Machine-learning estimates, not calculations

wurtzite AlN, interstitial Re atoms, q = +3 by ML-estimated r2SCAN -> rate-limiting migration barrier 2.37 eV
rutile SnO2 (P42/mnm), Ni at an interstitial site paired with F on the O sublattice at nearest-neighbour distance by ML-estimated HSE06 -> neutral-state association energy 0.27 eV
α-Al2O3, complex of the Re_Al substitutional defect and a single F atom replacing O at nearest-neighbour separation by ML-predicted HSE06 (remark: shallow levels aren't counted) -> energy of the +4/+3 transition below the conduction band bottom 7.21 eV
Si (Fd-3m), interstitial Ge [-2], diamond-cubic by surrogate r2SCAN -> activation energy for migration 0.77 eV
zinc-blende GaAs (F-43m), N-on-As substitution directly beside an interstitial Mn atom by ML-estimated HSE06 -> Fermi-level-dependent binding energy at the valence band's top 0.18 eV
quartz-type GeO2, Br on O moving with a neighbouring V_O carrying total charge +1 by ML-HSE06 -> kinetic barrier to long-range diffusion 3.76 eV
HfO2 (Pca21), Si_int carrying total charge +2, polar orthorhombic by surrogate r2SCAN -> hopping barrier for long-range diffusion 1.71 eV
wurtzite GaN (P63mc), Sn_Ga-N_i complex by ML-HSE06 (remark: shallow levels aren't counted) -> location of ε(+2/+1) above the valence band edge 1.15 eV
bixbyite In2O3, Mo_In-Mo_In complex by estimated HSE06 -> defect-pair binding energy for Mo_In(+1) + Mo_In(+2) → Mo_In–Mo_In(+3) -0.38 eV
HfZrO4 (Pc), P_O-Si_Hf complex, an ordered alloy by surrogate HSE06 -> association energy for P_O(-1) + Si_Hf(0) → P_O–Si_Hf(-1) 1.46 eV
monoclinic ZrO2 (P21/c), barium at a zirconium site paired with carbon in place of one zirconium atom by ML-predicted HSE06 (remark: shallow levels aren't counted) -> (+1/0) level measured from the valence band maximum 0.67 eV
alpha-SnO (P4/nmm), 1NN complex of the Na_Sn substitutional defect with S occupying one O site by ML-HSE06 -> pair binding energy at total charge +1 0.64 eV
zinc-blende ZnSe, C occupying one Se site immediately neighbouring an interstitial F atom by estimated HSE06 -> charge-conserving binding energy for C_Se(0) + F_i(-1) → C_Se–F_i(-1) 0.9 eV
c-BN, C_N-Mo_B pair by surrogate HSE06 -> binding energy (positive if they attract) (C_N(-1) + Mo_B(+1) → C_N–Mo_B(0)) 1.47 eV
cuprite (Cu2O), one Lu atom in place of a host Cu atom adjacent to Mg at a site normally held by Cu by ML-HSE06 -> binding energy (positive if they attract) (Lu_Cu(+1) + Mg_Cu(0) → Lu_Cu–Mg_Cu(+1)) 0.81 eV
InGaZnO4 (P2/m), Al_Zn-Ba_Ga complex, an ordered alloy by ML-HSE06 (remark: shallow levels aren't counted) -> thermodynamic charge transition level (+1/0) from the valence band 0.87 eV